Estimates, from a fitted model

# ML-estimated band gap [eV]; ML-estimated static dielectric constant
Cs2Mg0.3Ba0.7Ge3Se8 | 2.21 9
Ga0.58In0.42P | 2.02 12
SrRuBrO2 | 1.33 11
Ti2GaNaO6 | 3.61 24
Ga2Nd4O9 | 4.78 14
Zr1.86CuS3.2Te0.8 | 0.75 25
Sn0.9Ge0.1Se | 0.84 40
Li4Sc2Si4O13 | 7.08 8
K3Ce0.05Nd0.95P2S8 | 3.09 9
NbRuO4 | 0.92 28
RbSmGeS4 | 3.14 11
P0.5As0.5PbS3 | 2.13 28
In2FeSe1.1S2.9 | 1.32 12
ZnW0.65Mo0.35O4 | 3.31 14
Tl2GeS3 | 2.09 21
K2Os0.25Pd0.75Br6 (space group Fm-3m) | 1.48 8
Rb2Sn0.6Ge0.4HgTe4 | 0.99 12
Mg0.975Sr0.025ZrO3 (space group Pnma) | 5.88 21
Sc0.85Y0.15WN3 | 1.60 29
Pb0.5Ge0.5O2 | 2.26 17
Al0.85Ga0.15As0.71Sb0.29 | 1.71 11
B5Re2O12 | 2.32 9
Pb3Co2N2O5 | 1.80 20
SnH5GeI1.4Br1.6N2 | 2.16 9